Estimates from a network trained on simulations for real and hypothetical materials (not first-principles results):

Crystal  Symmetry  Case  Functional  Result
NiRhAs2  Pmc21  (110) surface  ML-RPBE  RPBE adsorption energy of S -0.3 eV
CuSnP2  I-42d  (110) surface  an ML model of the study of adsorption in HSE06+D4 (starting from r²SCAN's structures)  energy of adsorption of hydrogen from D4-corrected HSE06 -0.8 eV
orthorhombic Cs5SbO5(100)  Pna21  -  ML-r²SCAN  r²SCAN adsorption energy of O 1.6 eV
triclinic Be-Co-Pd compound BeCo4Pd7(111)  P-1  -  ML-RPBE  RPBE adsorption energy of C 2.5 eV
orthorhombic bismuth copper platinum sulfide BiCuPtS2(100)  Cmc21  -  ML-RPBE  RPBE adsorption energy of H -0.1 eV
BaPt2Ga2  P4/nmm  (100) surface  ML-RPBE  RPBE adsorption energy of C 3.3 eV
cubic Sm-Re-Zn compound Sm2ReZn(110)  Fm-3m  -  an ML model of the study of adsorption in HSE06+D4 (starting from r²SCAN's structures)  ΔE_ads(CO) at the HSE06-D4 level -2.8 eV
hexagonal Th-Co compound ThCo5(10-11)  P6/mmm  -  ML-RPBE  RPBE adsorption energy of H -0.6 eV
ThHf3  P63/mmc  (0001) surface  an ML model of the study of adsorption in HSE06+D4 (starting from r²SCAN's structures)  energy of adsorption of hydrogen from D4-corrected HSE06 -1.2 eV
rhombohedral La-Mg-Zn compound La2Mg15Zn2(20-25)  R-3m  -  an ML model of the study of adsorption in HSE06 (starting from r²SCAN's structures)  HSE06 adsorption energy of CO -1.3 eV
rhombohedral Ni-V compound Ni3V2(0001)  R-3m  -  ML-RPBE  RPBE adsorption energy of H -0.3 eV
triclinic thorium titanium oxide Th7Ti3O20(001)  P-1  -  an ML model of the study of adsorption in HSE06 (starting from r²SCAN's structures)  DFT-HSE06 adsorption energy of atomic fluorine 1.6 eV
Mg3Ti2N4  P-3m1  (0001) surface  an ML model of the study of adsorption in HSE06+D4 (starting from r²SCAN's structures)  ΔE_ads(OH) at the HSE06-D4 level -2.2 eV
orthorhombic nickel gallium antimonide Ni6Ga3Sb(010)  Pmc21  -  ML-RPBE  RPBE adsorption energy of O 1.0 eV
trigonal bismuth iridium palladium antimonide BiIrPd2Sb3(01-11)  P3m1  -  ML-RPBE  energy of adsorption of OH (GGA-RPBE) 0.5 eV
tetragonal Ca-In-Sn compound CaIn2Sn(001)  P4/mmm  -  ML-RPBE  energy of adsorption of CO (GGA-RPBE) -0.4 eV
orthorhombic TaZnSAl(111)  Pmmm  -  ML-RPBE  RPBE adsorption energy of O -1.4 eV
orthorhombic iron copper silicide Fe13Cu2Si4(010)  Cmcm  -  ML-RPBE  energy of adsorption of CH3 (GGA-RPBE) 0.7 eV
tetragonal Mn-Fe-Tc-Mo compound Mn3Fe2Tc10Mo5(210)  P42/mmc  -  ML-RPBE  RPBE adsorption energy of H -0.7 eV
trigonal FeSiS3(0001)  P-31m  -  ML-RPBE  RPBE adsorption energy of C 4.6 eV
orthorhombic K2MnCo6As2P2(010)  Ibam  -  ML-RPBE  RPBE adsorption energy of N 1.1 eV
rhombohedral Mg-Al-In-Pd compound Mg3Al40In2Pd30(10-14)  R3c  -  ML-BEEF-vdW, on RPBE's structures  E_ads(H) from BEEF-vdW -0.2 eV
TaIr2Zn  P4/mmm  (001) surface  ML-r²SCAN  r²SCAN adsorption energy of H -0.5 eV
trigonal Ti6ON(10-12)  P-31c  -  an ML model of the study of adsorption in HSE06 (starting from r²SCAN+rVV10's structures)  DFT-HSE06 adsorption energy of atomic hydrogen -1.4 eV
tetragonal sodium titanium nitride Na2Ti5N8(100)  P4/mbm  -  an ML model of the study of adsorption in HSE06+D4 (starting from r²SCAN's structures)  energy of adsorption of oxygen from D4-corrected HSE06 0.3 eV
Ti5InGe14BiSb  F-43m  (100) surface  ML-RPBE  RPBE adsorption energy of S -0.8 eV
orthorhombic Li-Ag-Bi compound Li2AgBi(101)  Pnma  -  ML-RPBE  RPBE adsorption energy of O -0.4 eV
rhombohedral scandium gallium oxide Sc7GaO12(21-34)  R-3  -  ML-r²SCAN  r²SCAN adsorption energy of H 0.1 eV
hexagonal Sr-Ni compound Sr3Ni5(11-21)  P-62m  -  ML-r²SCAN  r²SCAN adsorption energy of H -0.8 eV
Ni6ZnAl  Fm-3m  (100) surface  ML-RPBE  RPBE adsorption energy of S -2.1 eV
cubic silver gallium tin antimonide AgGa4SnSb3(331)  P-43m  -  ML-RPBE  RPBE adsorption energy of H 0.2 eV
orthorhombic Ti-Ir-Pd compound Ti4Ir3Pd(001)  Pmma  -  ML-RPBE  RPBE adsorption energy of H -0.5 eV